Surrogate-model predictions

Compound & Symmetry & Case & Method & Remark & Result \\
\hline
4H-SiC & - & nearest-neighbour pair of the P-on-C substitution and the Si vacancy & estimated HSE06 & - & charge-conserving binding energy for P_C(+1) + v_Si(-4) → P_C–v_Si(-3) 3.77 eV \\
zinc-blende GaP & - & B on Ga moving with a neighbouring V_Ga with charge -3 & ML-estimated HSE06 & - & energy barrier for diffusion (excluding formation) 2.4 eV \\
hexagonal GaN & - & Li_Ga-Mn_i pair & ML-estimated HSE06 & - & complex binding energy, Li_Ga(-1) + Mn_i(+3) → Li_Ga–Mn_i(+2) 3.57 eV \\
monoclinic HfO2 & - & nitrogen atom occupying an oxygen site paired with a nitrogen atom at an interstitial site & surrogate HSE06 & shallow levels aren't counted & +2/+1 thermodynamic level (from VBM) 2.11 eV \\
hexagonal La2O3 & - & Ti substituting for La with a single C atom replacing O as its nearest neighbour & ML-predicted HSE06 & shallow levels aren't counted & ε(+7/+5) above the valence band maximum 2.24 eV \\
sinoite (Si2N2O) & - & complex of Ca replacing a Si atom and a Mg_Si substitution & surrogate HSE06 & shallow levels aren't counted & transition level above valence band (+1/0) 0.55 eV \\
zinc-blende InP & F-43m & As substituting for In and the Zn_In substitutional defect side by side & estimated HSE06 & shallow levels aren't counted & CBM-referenced depth of ε(0/-1) 0.17 eV \\
bixbyite In2O3 & - & Na_In-Se_O pair & ML-HSE06 & shallow levels aren't counted & ε(+4/+2) above the valence band maximum 1.09 eV \\
zinc-blende CdTe & F-43m & one O atom in an interstitial position and O substituting for Te side by side & ML-estimated HSE06 & - & neutral binding energy 0.55 eV \\
zinc-blende ZnSe & - & Ag substituting Zn and migrating via a Zn vacancy, q = -3 & estimated r2SCAN & - & migration barrier 1.34 eV \\
HfSiO4 & I41/amd & Al on Si's site next to Sc on Si's site & estimated HSE06 & shallow levels aren't counted & energy of the -1/-2 transition below the conduction band bottom 5.91 eV \\
silicon & - & N on Si's site next to interstitial Co & surrogate HSE06 & - & complex binding energy for total charge 0 1.57 eV \\
rutile TiO2 & P42/mnm & first-neighbour pair formed by substitutional S on the O site and a single La atom replacing Ti & surrogate HSE06 & - & association energy for La_Ti(-1) + S_O(0) → La_Ti–S_O(-1) 0 eV \\
BN & F-43m & Au migration by the interstitial mechanism, zinc-blende, charge -1 & ML-r2SCAN & - & activation energy for migration 1.43 eV \\
α-Al2O3 & R-3c & substitutional Y on the Al site as a nearest neighbour of the B-on-Al substitution & ML-HSE06 & shallow levels aren't counted & location of ε(+2/+1) above the valence band edge 0.29 eV \\
monoclinic ZrO2 & P21/c & complex of a C_Zr substitution and a F interstitial & ML-estimated HSE06 & shallow levels aren't counted & transition level below conduction band (+2/+1) 4.77 eV \\
β-Ga2O3 & - & nearest-neighbour configuration of the Cl interstitial and substitutional S on the O site & ML-predicted HSE06 & shallow levels aren't counted & thermodynamic charge transition level (0/-1) from the valence band 3.6 eV \\
HfZrO4 & Pc & Zn_Hf-Be_i pair, an ordered alloy & ML-HSE06 & - & binding energy in the neutral charge state 8.3 eV \\
BAs & - & -1 state of the Zr_B–V_B complex, zinc-blende & ML-HSE06 & - & kinetic barrier to long-range diffusion 3.72 eV \\
β-Si3N4 & - & nearest-neighbour pair of Ge substituting for Si and one Li atom in an interstitial position & ML-estimated HSE06 & - & binding energy (positive if they attract) (Ge_Si(0) + Li_i(-1) → Ge_Si–Li_i(-1)) 1.98 eV \\
2H-WSe2 & P63/mmc & Cd at a W site next to F at a Se site & estimated HSE06 & - & binding energy of the neutral pair 2.08 eV \\
crystalline InGaZnO4, with Ga and Zn ordered in rows & - & Si_In-Y_Zn complex & estimated HSE06 & - & energy released by the reaction Si_In(+1) + Y_Zn(+1) → Si_In–Y_Zn(+2) -0.02 eV \\
α-quartz SiO2 & - & N on O's site next to interstitial O & ML-HSE06 & - & binding energy (positive if they attract) (N_O(-1) + O_i(0) → N_O–O_i(-1)) 1.98 eV \\
rutile GeO2 & P42/mnm & Cu_Ge-Sn_Ge pair & ML-HSE06 & shallow levels aren't counted & ε(-2/-3) − E_V 2.33 eV \\
molybdenite (MoS2) & P63/mmc & nearest-neighbour configuration of the Mn-on-Mo substitution and the S-on-Mo substitution & surrogate HSE06 & - & binding energy (positive if they attract) (Fermi level at the conduction band's bottom) -0.12 eV \\
B4 ZnO & - & Si on Zn's site next to Ta on Zn's site & surrogate HSE06 & - & binding energy (positive if they attract) (between neutral defects) -0.96 eV \\
ceria (CeO2) & - & 1NN complex of an interstitial Cr atom with N on the O sublattice & ML-predicted HSE06 & - & binding energy (positive if they attract) (N_O(-1) + Cr_i(+1) → N_O–Cr_i(0)) 0.77 eV \\
diamond-cubic Ge & Fd-3m & Si on Ge's site next to Sn on Ge's site & ML-predicted HSE06 & - & complex binding energy with E_F at the conduction band's bottom 0.01 eV \\
rutile SnO2 & P42/mnm & Mg at a site normally held by Sn adjacent to C substituting for Sn & surrogate HSE06 & shallow levels aren't counted & E(+1/0) − E_VBM 0.69 eV \\
MgO & - & diffusing Na interstitials carrying total charge +1, rock-salt & ML-r2SCAN & - & migration energy 1.29 eV \\
wurtzite AlN & - & Mg at a site normally held by Al in the first coordination shell of As substituting for N & ML-estimated HSE06 & shallow levels aren't counted & +2/+1 ionization level above the VBM 1.03 eV \\